orthorhombic Fe8Ga3O16 [C222] / ML-r²SCAN+U / bulk modulus B: 189 GPa
tetragonal AgCdMgFeS4 [I-4] / ML-r²SCAN+rVV10 / bulk modulus B: 66 GPa